Estimates for ideal, clean interfaces

1. P63/mmc Ti3SiC2(0001) on I4/mmm MoSi2(101): estimated r²SCAN+rVV10 work per unit area to separate the interface into two free surfaces 4.29 J/m²
2. fcc Au(100) on top of α-Mg₃Sb₂(10-11): estimated r²SCAN+rVV10 (remark: this method failed a lab check: work of separation) work per unit area to separate the interface into two free surfaces 1.45 J/m²
3. monoclinic ZnWO₄(110) on top of rhombohedral MgB₉N(10-11): estimated r²SCAN+rVV10 work per unit area to separate the interface into two free surfaces 2.32 J/m²
4. P63/mmc NiAs(10-10) on Pbam Y4C5(010): estimated r²SCAN+rVV10 work per unit area to separate the interface into two free surfaces 2.55 J/m²